Approximate values: calculated results with some random noise added.

The approximate r2SCAN with HSE06 band edges functional places the hole Schottky barrier for an In electrode on a-HfO2 (remark: a learned potential made the glass; doubtful) at about 4.02 eV.
For C(0001) [P63/mmc] deposited on La2Pd2O5(100) [P42/m] (remark: this method failed a lab check: a barrier's change between two metals on one substrate), we find the approximate r2SCAN+rVV10 with HSE06 band edges hole Schottky barrier to be 1.2 eV.
The predicted hole Schottky barrier for a Ni2Si/Ga2AsSb(001) Schottky junction (remark: this method failed a lab check: a barrier's change between two contacts on one III–V crystal; this method failed a lab check: a barrier's change between two nitrides or other such compounds on Si or Ge), using approximate r2SCAN with HSE06 band edges, is about 0.32 eV.
Modelling a Sm/InP(001) Schottky junction (remark: this method failed a lab check: a barrier's change between two contacts on one III–V crystal; this method failed a lab check: a barrier's change between two nitrides or other such compounds on Si or Ge; 4f levels left out) with approximate r2SCAN with HSE06 band edges, one finds that the hole Schottky barrier is about 0.66 eV.
In this work, the hole Schottky barrier for Fm-3m Ag(111) on Cmc21 K2Se3(110) (remark: this method failed a lab check: a barrier's change between two metals on one substrate) at the approximate r2SCAN+rVV10 with HSE06 band edges level is 1.3 eV.
This section concerns a-Y0.6B0.4O1.5 deposited on 4H-SiC (remark: a learned potential made the glass), whose valence band offset (barrier for holes) in approximate r2SCAN with hybrid band edges is about 2.17 eV.
Note that the approximate r2SCAN+rVV10 with HSE06 band edges hole Schottky barrier for Pm-3n W(111) on P4/ncc Sr3SiO5(101) (remark: this method failed a lab check: a barrier's change between two metals on one substrate) is 3.01 eV.
The approximate r2SCAN with HSE06 band edges functional places the hole Schottky barrier for a ZrGa/InAlAs2(001) Schottky junction (remark: this method failed its lab check) at about 1.0 eV.
